Properties predicted by machine learning (not first-principles results):

| crystal | functional | remark | result |
|---|---|---|---|
| amorphous Y58Ge42 oxynitride with 10% N | ML-HSE06 hybrid DFT | a learned potential made the glass | estimated gap with tail states 4.32 eV |
| amorphous Si95Sn5 oxynitride with 31% N | ML-r2SCAN meta-GGA | a learned potential made the glass | estimated gap with tail states 3.02 eV |
| amorphous Si0.48Y0.32Al0.2O1.04N0.47 | ML-HSE06 hybrid DFT | a learned potential made the glass | estimated gap with tail states 4.45 eV |
| amorphous Se39Ge27Sb20Te14 | ML-HSE06 hybrid DFT | a learned potential made the glass | estimated gap without tail states 1.57 eV |
| amorphous SrO-SiO2-La2O3 (molar ratio 49.7:44.4:5.8) | ML-HSE06 hybrid DFT | a learned potential made the glass | estimated gap with tail states 5.28 eV |
| amorphous Si43La38Al19 oxide | ML-HSE06 hybrid DFT | a learned potential made the glass | estimated gap with tail states 5.69 eV |
| amorphous Si86Sr14 oxynitride with 26% N | ML-r2SCAN meta-GGA | a learned potential made the glass | estimated gap with tail states 3.53 eV |
| amorphous SiO2-Y2O3-Sc2O3 (molar ratio 67.5:27.2:5.3) | ML-HSE06 hybrid DFT | a learned potential made the glass | estimated gap with tail states 5.73 eV |
| Si–Y–Ta–O–N glass (31.2 at.% Si, 4 at.% Y, 1.1 at.% Ta, 49.1 at.% O and 14.7 at.% N) | ML-r2SCAN meta-GGA | a learned potential made the glass | estimated gap with tail states 3.42 eV |
| amorphous Te65Ga24Se11 | ML-r2SCAN+D3 | a learned potential made the glass | estimated gap without tail states 1.02 eV |
| amorphous Si0.59Sr0.23Ta0.18O1.09N0.51 | ML-r2SCAN meta-GGA | a learned potential made the glass | estimated gap with tail states 2.79 eV |
| amorphous Si0.52Y0.27Sr0.21O1.4N0.17 | ML-HSE06 hybrid DFT | a learned potential made the glass | estimated gap with tail states 4.76 eV |
| amorphous Si0.73Sr0.27O1.39N0.23 | ML-HSE06 hybrid DFT | a learned potential made the glass | estimated gap with tail states 4.58 eV |
| Ge–Ta–O–N glass (22.4 at.% Ge, 12.6 at.% Ta, 42.9 at.% O and 22.1 at.% N) | ML-r2SCAN meta-GGA | a learned potential made the glass | estimated gap with tail states 2.53 eV |
| amorphous Ga2O3-Y2O3-TiO2 (molar ratio 65.1:18.3:16.5) | ML-HSE06 hybrid DFT | a learned potential made the glass | estimated gap with tail states 4.43 eV |
| amorphous Al2O3-La2O3-SiO2-TiO2 (molar ratio 31.2:28.8:32:8) | ML-HSE06 hybrid DFT | a learned potential made the glass | estimated gap with tail states 5.12 eV |